ML estimates for known or invented materials (not simulated directly)

When monoclinic CoNiP2O7 in C2 is calculated with ML-r2SCAN+U, with HSE06's ε∞, the static k value is 9.8. We ran ML-r2SCAN with HSE06 band edges on Pd/Si(001) (remark: this method failed a lab check) and found that its n-type barrier height is 0.58 eV. When Fm-3m Na2Te(110) on P63/mmc MoS2(0001) is calculated with ML-r2SCAN+rVV10 with HSE06 band edges, the valence band offset Ev(Na2Te) − Ev(MoS2) is 0.37 eV. We ran ML-r2SCANh on monoclinic MgSiO2F2 in Pc (remark: without LO-TO splitting) and found that its maximum zone-center phonon frequency (no LO-TO splitting) is 1008 cm⁻¹. We ran ML-r2SCAN+rVV10 on Na(110)/quartz-type GeO2(0001) (remark: this method failed a lab check) and found that its ideal work of separation is 0.87 J/m^2. We ran ML-r2SCAN with HSE06's shift on amorphous Ga35Si32Hf28S5 (remark: a learned potential made the glass; this method failed a lab check) and found that its estimated Tauc gap is 2.24 eV. When the (0001) surface plane of hexagonal AlPm3 in P6_3/mmc is calculated with an ML model of the study of adsorption in HSE06+D4 (starting from r2SCAN's structures), the HSE06-D4 adsorption energy of CO is -2.58 eV. We ran an ML model of a learned potential on amorphous Si80Ti16Y4 oxynitride with 31% N and found that its mass density is 2.80 g/cm³. When the (10-14) surface plane of rhombohedral AlZn3Sc4 in R-3m is calculated with ML-r2SCAN, the surface energy σ is 1.58 J/m^2. We ran ML-r2SCAN+rVV10 on orthorhombic Zn3MgCsP3 in Pmm2 and found that its effective hole mass is 0.80 mₑ. We ran ML-r2SCAN on Be3Nb2Fe15Sb2O23 in P3 and found that its elastic shear modulus is 36.9 GPa. We ran ML-r2SCAN+rVV10 on monoclinic Ag2SbTe3 in P2_1/c and found that its bulk modulus B is 39.2 GPa. We ran ML-r2SCAN+D3 on amorphous As26Ga17Se57 (remark: a learned potential made the glass) and found that its formation energy per atom is -0.25 eV atom⁻¹. We ran ML-r2SCAN+rVV10 on Rh(111)/PbWO4(001) (remark: this method failed a lab check) and found that its ideal work of separation is 0.98 J/m^2. We ran ML-r2SCAN on the (01-13) surface of Sc3TaBe4Si4 in P-3m1 and found that its surface energy σ is 1.83 J/m^2. We ran ML-r2SCAN+rVV10 on the (311) surface plane of orthorhombic In2GeSe5 in Cmc2_1 and found that its surface energy σ is 0.41 J/m^2.